# Properties predicted by machine learning for possibly hypothetical materials (not first-principles results)

Calculations on lithium hexafluoroaluminate (R3) with ML-r²SCAN (remark: without LO-TO splitting) yield an ω_max(Γ) of 619 cm⁻¹.